{"compound": "Sc₅HfC₄", "space_group": "#12", "method": "ML-r2SCAN+rVV10", "DOS(E_F) [per eV per atom]": 0.215}
{"compound": "Li2AlP2", "space_group": "P-3m1", "method": "ML-r2SCAN+rVV10", "DOS(E_F) [per eV per atom]": 0.307}